ML-r2SCAN+U+rVV10 gives trigonal NdMgVCl6 in P312, No. 149 an effective hole mass of 13.9 m0.
ML-r2SCAN+rVV10 gives monoclinic Si10H10Li2O8S2 in P2_1/c, No. 14 an effective hole mass of 2.86 m0.
ML-r2SCAN+rVV10 predicts that tetragonal Rb(OH3)2Cl3 in P4mm, No. 99 has an effective hole mass of 4.5 m0.
ML-r2SCAN+rVV10 predicts that Se10H7F3N2O2S in P-1 has an effective hole mass of 3.9 m0.
ML-r2SCAN predicts that KBa15Sr7GdAs16 in P1 has an effective hole mass of 1.40 m0.
ML-r2SCAN gives tetragonal ZnBeS2 in I-42d, No. 122 an effective hole mass of 0.78 m0.
ML-r2SCAN predicts that LaTaSN2 in R32 has an effective hole mass of 0.79 m0.
ML-r2SCAN predicts that CsSiH2 in P1 has an effective hole mass of 2.02 m0.
ML-r2SCAN gives hexagonal La8GeC3N8O8 in P6_3/mmc, No. 194 an effective hole mass of 2.95 m0.
ML-r2SCAN predicts that monoclinic KMg8CdAs2F13 in P2_1, No. 4 has an effective hole mass of 1.35 m0.
ML-r2SCAN predicts that rhombohedral Ba3ZnPdS6 in R-3c, No. 167 has an effective hole mass of 1.76 m0.
ML-r2SCAN predicts that trigonal Ra3TeSeO in P-3m1, No. 164 has an effective hole mass of 1.18 m0.